Machine-learning estimates for known or invented materials (not calculations).

Within ML-r2SCAN meta-GGA, Sr4B4N2O7 (P-6) (remark: without LO-TO splitting) is found to have a highest optical phonon frequency at Γ of 1516 cm-1.